Surrogate-model predictions

Compound	Method	Remark	Work of separation [J/m²]
hexagonal Ti2AlC (0001) covered by A15 Cr3Si (111)	ML-predicted r²SCAN+rVV10	-	5.1
ZrSi2-type HfGe2 (021) covered by hexagonal Cr2AlC (0001)	ML-predicted r²SCAN+rVV10	-	3.9
Si-ended Ti3SiC2 (0001)–La (001) interface	ML-predicted r²SCAN+rVV10	this method has passed no lab check, and failed one on pairs that react	3.1
tetragonal BaTiO3 (110) covered by orthorhombic Bi2GeO5 (110)	ML-predicted r²SCAN+rVV10	-	1.3
R-3m NaLuS2(10-14) on P-4m2 AlInP2(001) [zincblende (100)]	ML-predicted r²SCAN+rVV10	-	0.9
P-3m1 NiTe2(0001) on F-43m BP(100)	ML-predicted r²SCAN+rVV10	this method failed a lab check: work of separation	1.2
tetragonal LuVO4 (110) covered by WC-type ZrTe (10-11)	ML-predicted r²SCAN+rVV10	this method failed a lab check: work of separation	1.7
tetragonal BaMoO4 (101) covered by orthorhombic BaSiO3 (001)	ML-predicted r²SCAN+rVV10	-	0.7
Im-3m Nb(111) on P-6m2 TaN(10-11)	ML-predicted r²SCAN+rVV10	-	4.6
PbO (001)–Au (001) interface	ML-predicted r²SCAN+rVV10	this method failed a lab check: a work of adhesion's change between two substrates	0.9
ZnF2 (110)–Na (110) interface	ML-predicted r²SCAN+rVV10	this method failed a lab check: a work of adhesion's change between two substrates	1.5
tetragonal Cu2S (102) covered by orthorhombic HfTe5 (010)	ML-predicted r²SCAN+rVV10	this method failed a lab check: work of separation	0.4
bcc Mo (110) covered by hexagonal Ru (10-11)	ML-predicted r²SCAN+rVV10	-	6.1
I4/mmm Y2BiO2(001) on Pnnm OsP2(101)	ML-predicted r²SCAN+rVV10	this method failed a lab check: work of separation	3.3
D03 Fe3Si (111) covered by L12 Ni3Si (110)	ML-predicted r²SCAN+rVV10	-	5.3
hexagonal MoSe2 (0001) covered by 1T-PdTe2 (0001)	ML-predicted r²SCAN+rVV10	this method failed a lab check: work of separation	0.3